Values estimated by a neural network (not calculations)

ML-DFT (r2SCAN) predicts that In2GaCoW4 (P-3m1, trigonal) has a lowest Drude plasma frequency of 1.88 eV. ML-DFT (r2SCAN) gives MgGa8Al2 (C2/m, monoclinic) a ρ_0λ along the best axis of 8.5 ×10⁻¹⁶ Ω m².